InAs0.3125P0.6875/AlAs0.5P0.5 heterojunction, pseudomorphic on InP(001)
functional: ML-HSE06 + SOC
remark: this method failed a lab check
conduction band discontinuity ΔE_c (positive if higher in the second layer): 0.26 eV

tungsten(110)/calcium hexaboride-structured lanthanum hexaboride (111)
functional: ML-r2SCAN+rVV10
remark: this method failed a lab check
interfacial cleavage energy: 3.27 J/m^2

amorphous SiO2/HfO2 with a mixed-oxide dipole layer (75% Lu, 25% Y)
functional: ML-r2SCAN
remark: a learned potential made the glass; this method failed a lab check; the HfO2 is largely crystalline
ΔV_T: -0.270 V

CsEuSiS4 (P212121, no. 19), neutral vacancy on the Cs sublattice (V_Cs), Cs-rich growth conditions
functional: ML-r2SCAN+rVV10
formation energy E_f: 4.42 eV

Ge15AsO7N17 (P1)
functional: ML-r2SCAN
bulk modulus B_0: 111 GPa

amorphous Nb76Sc24 (at.%)
functional: ML-r2SCAN
remark: a learned potential made the glass; the modulus is about 15% above a fully relaxed glass's
modulus of elasticity: 81 GPa

barium magnesium fluoride (010) on top of NaRhO2(10-14)
functional: ML-r2SCAN+rVV10
remark: this method failed a lab check
work of separation (WoS): 0.71 J/m^2

barium magnesium rhodium oxide Ba3MgRh2O9 (P63/mmc, no. 194), (11-24) surface plane
functional: ML-r2SCAN
vacuum work function: 4.55 eV